Surrogate-model predictions

Formula; Theory; Remark; Result
orthorhombic antiperovskite Ba3GeO(010) with a bcc V(100) overlayer; surrogate r2SCAN+rVV10; this method failed a lab check: work of separation; work of separation per unit area 1.17 J/m^2
cubic Si(100) with a cubic LaPd3(100) overlayer; surrogate r2SCAN+rVV10; this method failed a lab check: work of separation; work of separation per unit area 3.49 J/m^2
tetragonal PdS(110) with a rutile IrO2(100) overlayer; surrogate r2SCAN+rVV10; this method failed a lab check: work of separation; work of separation per unit area 1.65 J/m^2
P63/mmc Ti2AlN(0001) on Fd-3m Fe3O4(111); surrogate r2SCAN+rVV10; -; work of separation per unit area 4.26 J/m^2
rhombohedral Ni3C(11-23) with a trigonal Co2AlSi2(0001) overlayer; surrogate r2SCAN+rVV10; -; work of separation per unit area 3.74 J/m^2
Au(111) on Sr-ended SrZrO3(010) (orthorhombic perovskite structure); surrogate r2SCAN+rVV10; this method failed a lab check: a work of adhesion's change between two substrates; interface separation energy 0.86 J/m^2
zinc-blende ZnTe(100) with a cubic Fe(100) overlayer; surrogate r2SCAN+rVV10; this method failed a lab check: work of separation; work of separation per unit area 1.7 J/m^2
HfO2(001) (Pbca) with a hexagonal MoC(11-20) overlayer; surrogate r2SCAN+rVV10; this method failed a lab check: work of separation; work of separation per unit area 2.19 J/m^2
cubic KMnF3(111) with a trigonal ZrTe2(0001) overlayer; surrogate r2SCAN+rVV10; this method failed a lab check: work of separation; work of separation per unit area 0.26 J/m^2
cubic LiZn(111) with an AlB2-type YbSi2(10-11) overlayer; surrogate r2SCAN+rVV10; -; work of separation per unit area 1.37 J/m^2
Pm-3m MgAg(110) on P3221 SiO2(01-11); surrogate r2SCAN+rVV10; this method failed a lab check: work of separation; work of separation per unit area 1.67 J/m^2
tetragonal AlInP2(112) [zincblende (110)] with an orthorhombic Ag2SO4(011) overlayer; surrogate r2SCAN+rVV10; -; work of separation per unit area 1.57 J/m^2
tetragonal TaO2(100) with an orthorhombic V6Si5(110) overlayer; surrogate r2SCAN+rVV10; -; work of separation per unit area 2.12 J/m^2
P6/mmm LaGa2(0001) on P63/mmc Tb(10-11); surrogate r2SCAN+rVV10; -; work of separation per unit area 2.6 J/m^2
tetragonal NbP(103) with a hexagonal Ni3N(0001) overlayer; surrogate r2SCAN+rVV10; -; work of separation per unit area 4.09 J/m^2
Pm-3m BaMoO3(100) on R-3m Pt3Te4(0001); surrogate r2SCAN+rVV10; -; work of separation per unit area 0.98 J/m^2
rhombohedral LiCoO2(0001) with a hexagonal SrPd5(0001) overlayer; surrogate r2SCAN+rVV10; this method failed a lab check: work of separation; work of separation per unit area 1.21 J/m^2
cubic Li2Se(111) with a C15 ZrW2(100) overlayer; surrogate r2SCAN+rVV10; this method failed a lab check: work of separation; work of separation per unit area 1.5 J/m^2
rock-salt LiH(100) with a cubic TiPtGe(110) overlayer; surrogate r2SCAN+rVV10; -; work of separation per unit area 1.24 J/m^2
C2 Ni5Ge3(110) on P4/mmm TiAlN2(001) [rock salt (100)]; surrogate r2SCAN+rVV10; -; work of separation per unit area 2.62 J/m^2
orthorhombic PtO2(010) with a skutterudite CoSb3(110) overlayer; surrogate r2SCAN+rVV10; -; work of separation per unit area 2.68 J/m^2
fcc Al(100) with a cubic LaS(100) overlayer; surrogate r2SCAN+rVV10; -; work of separation per unit area 1.28 J/m^2
β-Ag2MoO4(110) with a tetragonal MgF2(110) overlayer; surrogate r2SCAN+rVV10; -; work of separation per unit area 0.6 J/m^2
hexagonal GaS(0001) with a cubic TmMg(110) overlayer; surrogate r2SCAN+rVV10; this method failed a lab check: work of separation; work of separation per unit area 1.22 J/m^2
cubic CdF2(110) with an orthorhombic Sc2Se3(001) overlayer; surrogate r2SCAN+rVV10; -; work of separation per unit area 1.38 J/m^2
monoclinic AlNbO4(20-1) with a hexagonal NdGa2(0001) overlayer; surrogate r2SCAN+rVV10; this method failed a lab check: work of separation; work of separation per unit area 1.77 J/m^2
antifluorite Mg2Si(110) with a cubic K2Se(110) overlayer; surrogate r2SCAN+rVV10; -; work of separation per unit area 0.66 J/m^2
I4/mmm Pt2Si(112) on P6/mmm ThNi2(10-10); surrogate r2SCAN+rVV10; -; work of separation per unit area 4.05 J/m^2
monoclinic HgCdO2(11-1) with a cubic SrHg(110) overlayer; surrogate r2SCAN+rVV10; this method failed a lab check: work of separation; work of separation per unit area 2.16 J/m^2
tetragonal Cu2ZnGeSe4(101) with a rhombohedral Ni3C(01-12) overlayer; surrogate r2SCAN+rVV10; this method failed a lab check: work of separation; work of separation per unit area 2.43 J/m^2
body-centered tetragonal In(001) with a γ′-Cu3Al(100) overlayer; surrogate r2SCAN+rVV10; -; work of separation per unit area 1.71 J/m^2
hexagonal Hf5Si3(10-11) with a hexagonal Dy(0001) overlayer; surrogate r2SCAN+rVV10; -; work of separation per unit area 2.84 J/m^2